Machine-learning estimates, not calculations

{"compound": "I4/mmm VNi3(001) on P2/c InTaO4(010)", "method": "estimated r2SCAN+rVV10", "remark": "this method failed a lab check: work of separation", "work of separation [J/m²]": 3.05}
{"compound": "HfSi2(001) deposited on Sb2Te3(0001)", "method": "estimated r2SCAN+rVV10", "remark": "this method failed a lab check: work of separation", "work of separation [J/m²]": 0.66}
{"compound": "YB12(111) deposited on AgCl(100)", "method": "estimated r2SCAN+rVV10", "remark": "this method failed a lab check: work of separation", "work of separation [J/m²]": 1.2}
{"compound": "Pb(111) on SnO2-ended BaSnO3(001) (cubic perovskite structure)", "method": "estimated r2SCAN+rVV10", "remark": "this method failed a lab check: a work of adhesion's change between two substrates", "work of separation [J/m²]": 0.95}